Machine-learning estimates, not calculations

α-Al2O3 (R-3c), Cd on Al's site next to La on Al's site
functional: ML-estimated HSE06
E_B (neutral): 0.62 eV

wurtzite ZnO, N at an interstitial site and a single O atom replacing Zn on neighbouring sites
functional: ML-predicted HSE06
binding energy of the complex formed via O_Zn(+2) + N_i(+1) → O_Zn–N_i(+3): 1.26 eV

CuAu-I ordered InGaAs2 (P-4m2), complex of Ag replacing an In atom and a Cr interstitial, an ordered alloy
functional: surrogate HSE06
neutral-state association energy: 1.77 eV

wurtzite AlN (P63mc), scandium at an aluminum site beside a K_Al substitution
functional: ML-HSE06
binding energy (positive if they attract) (K_Al(+2) + Sc_Al(0) → K_Al–Sc_Al(+2)): 0.05 eV

SiGe, ordered as zinc blende (the real alloy is random), Ga_Ge-O_Ge complex
functional: estimated HSE06
stabilization energy of the pair in Ga_Ge(-1) + O_Ge(+2) → Ga_Ge–O_Ge(+1): 0.77 eV

Si-I, interstitial Cl and the Mn_i defect on neighbouring sites
functional: estimated HSE06
binding energy of the neutral pair: 1.31 eV

4H-SiC, Ti on Si's site next to interstitial Mn
functional: estimated HSE06
charge-neutral pair binding energy: 0.87 eV

zinc-blende AlAs, Cl-on-As substitution with Mo at a site normally held by Al as its nearest neighbour
functional: estimated HSE06
pair binding energy (Cl_As(0) + Mo_Al(0) → Cl_As–Mo_Al(0)): 1.15 eV

zinc-blende BAs, substitutional Mo on the B site with W occupying one B site as its nearest neighbour
functional: estimated HSE06
binding energy (Fermi level at the conduction band's bottom): 0.65 eV

zinc-blende GaAs, nearest-neighbor pair of interstitial chlorine and a C_i interstitial
functional: ML-estimated HSE06
pair binding energy (C_i(0) + Cl_i(+1) → C_i–Cl_i(+1)): 1.16 eV

HfZrO4 (Pc), single In atom replacing Hf as a nearest neighbour of Sc at a site normally held by Zr, an ordered alloy
functional: ML-estimated HSE06
binding energy (positive if they attract) (In_Hf(0) + Sc_Zr(+1) → In_Hf–Sc_Zr(+1)): 0.81 eV

monoclinic HfO2, complex of tungsten on the hafnium site and tungsten in place of one hafnium atom
functional: ML-HSE06
fixed-charge binding energy (q = +2): 0.09 eV

quartz-type GeO2, nearest-neighbour configuration of an interstitial Cu atom and the Mn_i defect
functional: surrogate HSE06
binding energy for Cu_i(+1) + Mn_i(0) → Cu_i–Mn_i(+1): 1.05 eV

wurtzite GaN (P63mc), Hf on Ga's site next to interstitial Li
functional: ML-HSE06
binding energy (positive if they attract) (Hf_Ga(+1) + Li_i(+1) → Hf_Ga–Li_i(+2)): -0.39 eV

InGaZnO4 (P2/m), Be_Ga-Sn_In pair, an ordered alloy
functional: estimated HSE06
binding energy (positive if they attract) (Be_Ga(-1) + Sn_In(+1) → Be_Ga–Sn_In(0)): 0.32 eV

fluorite CeO2, first-neighbour pair formed by one P atom in place of a host O atom and a single Y atom replacing Ce
functional: ML-HSE06
binding energy for P_O(-1) + Y_Ce(-1) → P_O–Y_Ce(-2): 0.26 eV

β-Si3N4 (P63/m), nearest-neighbour pair of the Zn-on-Si substitution and a single C atom replacing Si
functional: surrogate HSE06
binding energy (positive if they attract) (C_Si(0) + Zn_Si(-1) → C_Si–Zn_Si(-1)): 0.98 eV

quartz (SiO2) (P3221), nearest-neighbor pair of a Te atom occupying an O site and S in place of one O atom
functional: ML-HSE06
binding energy (positive if they attract) (S_O(0) + Te_O(+1) → S_O–Te_O(+1)): 0.94 eV

β-Ga2O3, F_O-Mn_Ga pair
functional: ML-predicted HSE06
binding energy of the complex formed via F_O(+1) + Mn_Ga(0) → F_O–Mn_Ga(+1): 0.1 eV

rhombohedral LaAlO3, one H atom in an interstitial position adjacent to the Zr-on-La substitution
functional: surrogate HSE06
binding energy when E_F lies at mid-gap: 0.31 eV

monoclinic ZrO2 (P21/c), Ca_Zr-Cu_i pair
functional: surrogate HSE06
binding energy (positive if they attract) (Ca_Zr(-2) + Cu_i(-1) → Ca_Zr–Cu_i(-3)): 0.09 eV

anatase TiO2, first-neighbour pair formed by the Ta-on-Ti substitution and one Be atom in place of a host Ti atom
functional: estimated HSE06
binding energy (positive if they attract) (Be_Ti(+1) + Ta_Ti(+1) → Be_Ti–Ta_Ti(+2)): 0.13 eV

C (Fd-3m), In on the C sublattice immediately neighbouring the O_C substitutional defect
functional: ML-estimated HSE06
charge-conserving binding energy for In_C(0) + O_C(+1) → In_C–O_C(+1): 5 eV

cubic Sc2O3 (Ia-3), Sn_Sc-Ti_Sc pair
functional: ML-HSE06
binding energy (positive if they attract) (Sn_Sc(-1) + Ti_Sc(-1) → Sn_Sc–Ti_Sc(-2)): -0.02 eV

hexagonal La2O3, nearest-neighbour configuration of a single Al atom replacing La and Be occupying one La site
functional: surrogate HSE06
binding energy (positive if they attract) (Al_La(-1) + Be_La(-2) → Al_La–Be_La(-3)): 0.23 eV

HfSiO4 (I41/amd), Lu_Hf substitution paired with phosphorus at an oxygen site
functional: ML-predicted HSE06
complex binding energy for total charge -2: -0.41 eV

bixbyite In2O3, vacancy left by a missing O atom and the Na_i defect on neighbouring sites
functional: ML-HSE06
binding energy of the pair in charge state +1: -0.03 eV

cuprite (Cu2O), substitutional Cl on the O site and the Al-on-Cu substitution side by side
functional: ML-estimated HSE06
binding energy for all-neutral constituents: 0.17 eV

zinc-blende GaP, Mo substituting for Ga paired with interstitial Li
functional: ML-HSE06
fixed-charge binding energy (q = 0): 0.68 eV

2H-MoS2 (P63/mmc), complex of a copper atom occupying a molybdenum site and lithium substituting for molybdenum
functional: ML-HSE06
pair binding energy at total charge -2: 0.98 eV

diamond-cubic germanium, substitutional Ga neighboring interstitial vanadium
functional: estimated DFT-HSE06
association energy ((Ga_Ge-vanadium_i)• from Ga_Ge′ + vanadium_i••, > 0 is attractive): 0.8 eV

hexagonal BN, 1NN complex of Li on the B sublattice with one Ga atom in place of a host B atom
functional: surrogate HSE06
energy lowering upon pairing, Ga_B(0) + Li_B(0) → Ga_B–Li_B(0): 1.07 eV